# Predictions of a model fitted to DFT for known or invented materials

Y2Zn4Ga3 (space group Cmce); ML-r2SCAN meta-GGA; resistivity times mean free path along best axis 15.5 ×10⁻¹⁶ Ω m²
Ba3PuHf4Ni8 (space group P4mm); ML-r2SCAN meta-GGA; resistivity times mean free path along best axis 16.3 ×10⁻¹⁶ Ω m²
Sr2InAs2 (space group Cmc21); ML-r²SCAN+rVV10; resistivity times mean free path along best axis 27.7 ×10⁻¹⁶ Ω m²
Ga6Sc3Ta4V2 (space group R-3m, No. 166); ML-r2SCAN meta-GGA; resistivity times mean free path along best axis 25.1 ×10⁻¹⁶ Ω m²
Am2La6MoN4O3 (space group R-3m, No. 166); ML-r²SCAN+rVV10; resistivity times mean free path along best axis 30.2 ×10⁻¹⁶ Ω m²
AuCr4V5 (space group P4/mmm, No. 123); ML-r2SCAN meta-GGA; resistivity times mean free path along best axis 9.0 ×10⁻¹⁶ Ω m²
Cr2Rh3Zn (space group P4/mmm, No. 123); ML-r2SCAN meta-GGA; resistivity times mean free path along best axis 9.7 ×10⁻¹⁶ Ω m²
AlRhY4 (space group C2/c, No. 15); ML-r2SCAN meta-GGA; resistivity times mean free path along best axis 22.5 ×10⁻¹⁶ Ω m²
Bi2Pd8Pt (space group C2/m, No. 12); ML-r2SCAN meta-GGA; resistivity times mean free path along best axis 14.6 ×10⁻¹⁶ Ω m²
ordered BiTe0.75S0.25 (space group C2/m, No. 12); ML-r²SCAN+rVV10; resistivity times mean free path along best axis 225 ×10⁻¹⁶ Ω m²
LaAg4Au2 (space group I4/mmm); ML-r2SCAN meta-GGA; resistivity times mean free path along best axis 13.1 ×10⁻¹⁶ Ω m²
FeNi4O2Si4 (space group C2/m, No. 12); ML-r2SCAN meta-GGA; resistivity times mean free path along best axis 17.8 ×10⁻¹⁶ Ω m²